Machine-learning estimates, not calculations

| Compound | Space group | System | Functional | Result |
|---|---|---|---|---|
| monoclinic ZrO₂ | - | nearest-neighbor Ga_O–Sn_Zr pair | ML-predicted HSE06 hybrid DFT | binding energy E_b (neutral defects, energy released on pairing) 0.96 eV |
| cubic Y₂O₃ | Ia3̄, cubic | nearest-neighbor Li_Y–Oᵢ pair | ML-estimated HSE06 hybrid DFT | binding energy E_b (neutral defects, energy released on pairing) 1.66 eV |
| beta-Ga₂O₃ | C2/m, monoclinic | nearest-neighbor Ca_Ga–Fᵢ pair | ML-predicted HSE06 hybrid DFT | binding energy E_b ((Ca_Ga-Fᵢ)¹⁺ formed from Ca_Ga⁰ + Fᵢ¹⁺, energy released on pairing) 1.03 eV |
| c-BAs | - | nearest-neighbor Vac_As–Niᵢ pair | estimated HSE06 hybrid DFT | binding energy E_b ((Vac_As-Niᵢ)¹⁻ formed from Vac_As¹⁻ + Niᵢ⁰, energy released on pairing) 1.59 eV |
| alpha-GaN | - | nearest-neighbor Sn_Ga–Fᵢ pair | ML-estimated HSE06 hybrid DFT | binding energy E_b ((Sn_Ga-Fᵢ)²⁺ formed from Sn_Ga¹⁺ + Fᵢ¹⁺, energy released on pairing) -0.59 eV |
| w-AlN | - | nearest-neighbor Alᵢ–Niᵢ pair | surrogate HSE06 hybrid DFT | binding energy E_b ((Alᵢ-Niᵢ)⁴⁺ formed from Alᵢ³⁺ + Niᵢ¹⁺, energy released on pairing) -1.47 eV |
| zinc-blende SiGe | F4̄3m, cubic | nearest-neighbor B_Si–N_Ge pair, alloy with ordered site occupancy | surrogate HSE06 hybrid DFT | binding energy E_b ((B_Si-N_Ge)⁰ formed from B_Si¹⁻ + N_Ge¹⁺, energy released on pairing) 0.37 eV |
| m-HfO₂ | - | nearest-neighbor Ba_Hf–Kᵢ pair | ML-HSE06 hybrid DFT | binding energy E_b ((Ba_Hf-Kᵢ)¹⁻ formed from Ba_Hf²⁻ + Kᵢ¹⁺, energy released on pairing) 0.78 eV |